Surrogate-model predictions for possibly hypothetical materials (not first-principles results)

[ML-r²SCAN+U] orthorhombic GeRuO₃ in Pnma, #62 (remark: without LO-TO splitting): highest-frequency Γ mode without LO–TO splitting = 720 cm-1